# Machine-learning estimates for known or invented materials (not simulated directly)

ML-r²SCAN+rVV10 run on BiLa3AsO in P2_1/m, (100) surface plane finished: workfunction = 2.6 eV
ML-r²SCAN+rVV10 run on C2H7AgN6O in P2_1/c finished: predicted bandgap = 3.4 eV